Tb on Bi's site in Y2BiGaO7 [Imma] was studied in an ML model of the study of a defect (r²SCAN, against HSE06's band edges, with one trapped carrier's self-interaction removed) (remark: further charges may be stable), where its defect's formation energy in mid-gap, under the growth that favours it equals 2.31 eV.